Wherever a method is named below, the value is a machine-learned estimate of what it would give, not a calculation or measurement. Some random noise has been added.

The value we adopt for the ML-r2SCAN interface segregation energy of S at a site normally held by Si at the interface of Ca5Ge3 (relaxed from COD 1525750) on Si(001) (remark: an idealized interface) is -3.3 eV.
The interfacial segregation energy (energy at the preferred interface site, taking the semiconductor interior as zero) for the CaGe/Si(001) heterointerface hosting the Nb_i defect (remark: an idealized interface), according to ML-r2SCAN, is -1.0 eV.
The interfacial segregation energy (energy at the preferred interface site, taking the semiconductor interior as zero) obtained with ML-r2SCAN for amorphous SiO2 on SiGe3(001) with one Te atom in place of a host Si atom at the interface (remark: an idealized interface; a learned potential made the glass) is about -1.1 eV.
[ML-r2SCAN] The segregation energy per dopant atom for the Ag_i defect at the Si(001) face beneath a layer of Hf5Ga3 (remark: an idealized interface) is -2.62 eV.
According to ML-r2SCAN, the best-site segregation energy (interface minus semiconductor interior) for a single Sb atom replacing Ge placed at the Ru-on-Ge(001) interface (remark: an idealized interface) equals about -0.9 eV.
Evaluating the bulk-to-interface transfer energy (dopant energy at the best interface site minus that in the semiconductor) for La5Si3 (relaxed from COD 1531377) on Ge(111) with a single Si atom replacing Ge at the interface (remark: an idealized interface) with ML-r2SCAN gives 0.0 eV.
Within ML-r2SCAN, the segregation energy per dopant atom for an interface between ZrSi2 and SiGe(001) containing Co at an interstitial site (remark: an idealized interface) comes to -3.3 eV.
Note that the ML-r2SCAN interfacial segregation energy (energy at the preferred interface site, taking the semiconductor interior as zero) for Sb on Si(001) with S at a site normally held by Si at the interface (remark: an idealized interface) is -1.8 eV.
Estimated solute segregation energy (energy with the dopant at its preferred interface site less that with it in the semiconductor) for the Li interstitial at the boundary between Ge(110) and a film of Ru (remark: an idealized interface) (ML-r2SCAN): about -1.15 eV.
For the MoSi2 (MoSi2 type)/Ge(111) interface with N substituting for Ge (remark: an idealized interface), the ML-r2SCAN bulk-to-interface segregation energy is -1.8 eV.
Density functional theory with ML-r2SCAN puts the segregation energy (final minus initial energy as the dopant leaves the semiconductor interior for the best interface site) for S at an interstitial site at the junction of Mo3Ge and Si(110) (remark: an idealized interface) at -1.6 eV.
In the ML-r2SCAN description of YCu5 on Si(110) with a substitutional Sb atom at the interface (remark: an idealized interface), the interface segregation energy (lowest-energy interface site minus semiconductor bulk site) is -1.5 eV.
Density functional theory with ML-r2SCAN puts the interface segregation energy (lowest-energy interface site minus semiconductor bulk site) for C on a host lattice site located at the Si(001)/amorphous La0.8Si0.2O1.6 boundary (remark: an idealized interface; a learned potential made the glass) at -0.6 eV.
Method: ML-r2SCAN; property: solute segregation energy (energy with the dopant at its preferred interface site less that with it in the semiconductor); structure: the Lu/Si(111) interface with the Cu interstitial (remark: an idealized interface); value: -2.3 eV.
ML-r2SCAN | the S_Si substitutional defect at the junction of RhSi and SiGe(110) (remark: an idealized interface) | bulk-to-interface segregation energy | -2.0 eV
Question: For Ga at a site normally held by Si at the interface between Os and Si(001) (remark: an idealized interface), what is the segregation energy (energy change on moving the dopant from inside the semiconductor to its most stable interface site) in ML-r2SCAN? Answer: about -0.5 eV.
